Estimated by a model fitted to DFT

compound  space group  case  functional  remark  result
corundum (Al2O3)  -  Li_Al-V_O pair  ML-estimated HSE06  shallow levels aren't counted  transition level for +2/+1 relative to the VBM 0.57 eV
hexagonal GaN  -  nearest-neighbor pair of a N atom at an interstitial site and Cl replacing a N atom  estimated HSE06  shallow levels aren't counted  ε(+3/+1) − E_V 0.26 eV
wurtzite AlN  P63mc  complex of Sr substituting for Al and a V_N vacancy  ML-predicted HSE06  shallow levels aren't counted  0/-1 thermodynamic level (from VBM) 4.63 eV
monoclinic HfO2  -  Mn_Hf-O_i complex  surrogate HSE06  shallow levels aren't counted  (-3/-4) level measured from the valence band maximum 3.53 eV
3C-SiC  F-43m  interstitial Li next to interstitial vanadium (V, which isn't a vacancy)  ML-HSE06  shallow levels aren't counted  charge-state transition level (+/2+) referenced to the VBM 1.42 eV
α-quartz SiO2  P3221  first-neighbour pair formed by an extra Cu atom between lattice sites and Nb at a site normally held by Si  surrogate HSE06  shallow levels aren't counted  ε(-1/-2) referenced to the valence band edge 7.24 eV